# Surrogate-model predictions (not simulated directly)

Within ML-DFT-r2SCAN, amorphous boron hafnium oxide (Hf/(B+Hf) = 0.14) (remark: a learned potential made the glass) is found to have a dielectric constant κ (static) of 5.09.